ZnCrTeO₆ (space group No. 102)
functional: ML-r²SCAN
ΔE_f: -1.54 eV atom⁻¹

rubidium sodium iron hydride Rb₂NaFeH₆ (space group No. 164)
functional: ML-r²SCAN
CBM effective mass: 4.5 m_0